Surrogate-model predictions

ML-estimated HSE06 predicts that S at a site normally held by Si paired with the N_i defect at nearest-neighbour distance in zinc-blende SiGe (an ordered alloy) (remark: shallow levels aren't counted) has a thermodynamic +1/-1 level above the valence band of 0.94 eV.
ML-HSE06 gives a defect pair of substitutional I on the O site and the vanadium interstitial in sapphire (aluminum oxide) (remark: shallow levels aren't counted) a transition level (4+/3+) above E_v of 1.96 eV.
ML-estimated HSE06 gives the Lu_Hf-Sc_Hf complex in polar orthorhombic HfO2 (remark: shallow levels aren't counted) a thermodynamic charge transition level (+2/+1) from the valence band of 0.41 eV.
estimated HSE06 gives the C_O-Mn_Cu complex in cuprite Cu2O (remark: shallow levels aren't counted) an energy of the 0/-1 transition above the valence band top of 1.95 eV.